Estimates for ideal, clean interfaces

PtSe2(0001) (P-3m1) deposited on ZrGe(110) (Pnma) by ML-estimated r²SCAN+rVV10 -> work of separation 0.9 J/m²
Al(110) (Fm-3m) deposited on Zn(0001) (P63/mmc) by ML-estimated r²SCAN+rVV10 -> work of separation 1.36 J/m²